Surrogate-model predictions (not simulated directly)

[ML-r²SCAN] BaLaRhGa (Amm2): ΔHf = -0.56 eV per atom
[ML-r²SCAN] La2Rh3Ga5 (Ibam, No. 72): resistivity ρ at 300 K = 94 micro-ohm cm